Surrogate-model predictions

Q: What does estimated r²SCAN+rVV10 give for the B2 ErMg (110)/cubic BaMoO$_{3}$ (100) interface?
A: The work of separation is 3.07 J/m².

Q: What does estimated r²SCAN+rVV10 give for the hexagonal manganese arsenide (10$\bar{1}$0)/orthorhombic AlInN$_{2}$ (100) [wurtzite (11-20)] interface (remark: this method failed a lab check: work of separation)?
A: The work of separation is 1.44 J/m².

Q: What does estimated r²SCAN+rVV10 give for R-3m Bi(01-12) on Immm Sr2PdO3(101) (remark: this method failed a lab check: work of separation)?
A: The work of separation is 0.56 J/m².

Task: estimate the estimated r²SCAN+rVV10 result for the trigonal Sb$_{2}$Te (0001)/cubic gallium phosphide (110) interface (remark: this method failed a lab check: work of separation).
Answer: work of separation 0.39 J/m²

Q: What does estimated r²SCAN+rVV10 give for K(110) on ScPO4(100) (zircon structure) (remark: this method failed a lab check: a work of adhesion's change between two substrates)?
A: The work of separation is 0.67 J/m².

Task: estimate the estimated r²SCAN+rVV10 result for the tetragonal MnIr (110)/tetragonal bismuth oxytelluride (101) interface (remark: this method failed a lab check: work of separation).
Answer: work of separation 1.84 J/m²

Task: estimate the estimated r²SCAN+rVV10 result for the cubic TiIr$_{3}$ (110)/tetragonal Ir$_{3}$Si (110) interface.
Answer: work of separation 5.25 J/m²

Q: What does estimated r²SCAN+rVV10 give for Fm-3m Co2MnAl(111) on P63/mmc Ti2GaN(0001)?
A: The work of separation is 5.01 J/m².

Q: What does estimated r²SCAN+rVV10 give for a film of gold (001) on lanthanum oxide (0001) (A-type sesquioxide structure) (remark: this method failed a lab check: a work of adhesion's change between two substrates)?
A: The work of separation is 0.87 J/m².

Q: What does estimated r²SCAN+rVV10 give for the tetragonal Hf$_{2}$Ge (101)/hexagonal nickel antimonide (10$\bar{1}$0) interface?
A: The work of separation is 2.55 J/m².

Task: estimate the estimated r²SCAN+rVV10 result for the trigonal Sb$_{2}$Te (0001)/hexagonal lithium phosphide (10$\bar{1}$0) interface (remark: this method failed a lab check: work of separation).
Answer: work of separation 0.39 J/m²

Task: estimate the estimated r²SCAN+rVV10 result for a film of gold (001) on MgB-terminated magnesium diboride (10$\bar{1}$4) (aluminium diboride structure) (remark: this method has passed no lab check, and failed one on pairs that react).
Answer: work of separation 2.65 J/m²